Properties predicted by machine learning for real and hypothetical materials

1. Ir(001) on N-ended Ta2N(−12−11) (ε-Fe2N structure): ML-r²SCAN+rVV10 (remark: this method failed a lab check) work of separation 4.91 J/m²